# Surrogate-model predictions for known or invented materials (not calculations)

Y4NBi2S (P2/m, No. 10)
functional: ML-r2SCAN meta-GGA
reflectivity at the bottom of the spectral dip: 34.0 %

La6ZnGe2S14 (P3, No. 143)
functional: ML-r2SCAN meta-GGA
Fröhlich polaron coupling constant for holes: 2.15